compound, symmetry, method, resistivity–mean free path product along the worst axis [×10⁻¹⁶ Ω m²]
Pd₈LaEu₄, "R3̄m, no. 166", ML-r2SCAN, 34
ZnGa₃, "P4₂/mnm, no. 136", ML-r2SCAN, 10
RuYGe, "Pnma, no. 62", ML-r2SCAN, 29
Ni₁₅Fe₃Cd₄As₄, "Cmmm, no. 65", ML-r2SCAN, 43